Surrogate-model predictions

## GaAs(110) deposited on ScAlN2(010) [wurtzite (10-10)]
ML-predicted r²SCAN+rVV10 results
interfacial work of separation: 1.31 J/m²

## Y3Ge4(001) deposited on LaTaO4(001)
ML-predicted r²SCAN+rVV10 results
remark: this method failed a lab check: work of separation
interfacial work of separation: 1.26 J/m²

## Pd13Te3(100) deposited on LaSb(100)
ML-predicted r²SCAN+rVV10 results
interfacial work of separation: 2.37 J/m²

## TaRuSb(110) deposited on RbH(110)
ML-predicted r²SCAN+rVV10 results
interfacial work of separation: 1.49 J/m²

## Ni3S2(21-31) deposited on YIr2(111)
ML-predicted r²SCAN+rVV10 results
interfacial work of separation: 2.58 J/m²

## BaNbO3(111) deposited on Sb(0001)
ML-predicted r²SCAN+rVV10 results
interfacial work of separation: 1.48 J/m²

## Pm-3m ScPd3(100) on P42/mnm IrO2(100)
ML-predicted r²SCAN+rVV10 results
interfacial work of separation: 3.91 J/m²

## Cmcm TaB(111) on P63mc AlN(11-20)
ML-predicted r²SCAN+rVV10 results
remark: this method failed a lab check: work of separation
interfacial work of separation: 2.23 J/m²

## YMg(110) deposited on Ta2GaC(0001)
ML-predicted r²SCAN+rVV10 results
interfacial work of separation: 3.31 J/m²

## Pt(111) deposited on LiC(011)
ML-predicted r²SCAN+rVV10 results
remark: this method failed a lab check: work of separation
interfacial work of separation: 2.19 J/m²

## NbGe2(0001) deposited on AuSn(10-10)
ML-predicted r²SCAN+rVV10 results
interfacial work of separation: 1.7 J/m²

## Al(001) on RhSi(110) (FeSi structure)
ML-predicted r²SCAN+rVV10 results
remark: this method has passed no lab check, and failed one on pairs that react
interfacial work of separation: 2.27 J/m²

## TmIn3(100) deposited on Zn2V2O7(021)
ML-predicted r²SCAN+rVV10 results
remark: this method failed a lab check: work of separation
interfacial work of separation: 1.91 J/m²

## NbTe2(20-1) deposited on SrMg2N2(0001)
ML-predicted r²SCAN+rVV10 results
remark: this method failed a lab check: work of separation
interfacial work of separation: 0.74 J/m²

## Cd(0001) on MoSi2(001) (molybdenum disilicide structure)
ML-predicted r²SCAN+rVV10 results
remark: this method has passed no lab check, and failed one on pairs that react
interfacial work of separation: 1.46 J/m²

## LiTa3O8(110) deposited on Ca2Si(001)
ML-predicted r²SCAN+rVV10 results
interfacial work of separation: 1.55 J/m²

## Fd-3m Ge(110) on Fm-3m CaSe(100)
ML-predicted r²SCAN+rVV10 results
interfacial work of separation: 0.49 J/m²

## Aem2 Ta3S2(010) on Fm-3m LiCl(100)
ML-predicted r²SCAN+rVV10 results
remark: this method failed a lab check: work of separation
interfacial work of separation: 0.24 J/m²

## PtSe2(0001) deposited on Ti5Si3(0001)
ML-predicted r²SCAN+rVV10 results
interfacial work of separation: 2.19 J/m²

## Pt3Sn(111) on Mo-terminated SrMoO3(001) (cubic perovskite structure)
ML-predicted r²SCAN+rVV10 results
remark: this method has passed no lab check, and failed one on pairs that react
interfacial work of separation: 1.86 J/m²

## FeGa3(001) deposited on CuGaO2(01-12)
ML-predicted r²SCAN+rVV10 results
interfacial work of separation: 1.16 J/m²

## C2/c Pd5B2(100) on P63mc BeO(10-10)
ML-predicted r²SCAN+rVV10 results
remark: this method failed a lab check: work of separation
interfacial work of separation: 1.01 J/m²

## Rb2PtCl6(110) deposited on ZnSe(110)
ML-predicted r²SCAN+rVV10 results
interfacial work of separation: 0.19 J/m²

## Cu3Al(001) deposited on Fe(100)
ML-predicted r²SCAN+rVV10 results
interfacial work of separation: 3.09 J/m²

## CaSO4(100) deposited on LuVO4(100)
ML-predicted r²SCAN+rVV10 results
interfacial work of separation: 1.25 J/m²

## CdGeAs2(110) deposited on TlInTe2(110)
ML-predicted r²SCAN+rVV10 results
interfacial work of separation: 0.9 J/m²

## LiPb(10-11) deposited on Pt2Si(101)
ML-predicted r²SCAN+rVV10 results
interfacial work of separation: 2.33 J/m²

## LiC(011) deposited on cubic GaN(110)
ML-predicted r²SCAN+rVV10 results
interfacial work of separation: 1.51 J/m²

## P-62m Pt2Ge(10-11) on Fm-3m PbTe(110)
ML-predicted r²SCAN+rVV10 results
remark: this method failed a lab check: work of separation
interfacial work of separation: 1.41 J/m²

## BAsO4(100) deposited on PdS(110)
ML-predicted r²SCAN+rVV10 results
interfacial work of separation: 0.25 J/m²

## Ga(100) deposited on BeF2(10-10)
ML-predicted r²SCAN+rVV10 results
remark: this method failed a lab check: work of separation
interfacial work of separation: 0.41 J/m²

## P4/nmm Ta2Se(001) on I4/mcm Hf2Ge(211)
ML-predicted r²SCAN+rVV10 results
interfacial work of separation: 1.08 J/m²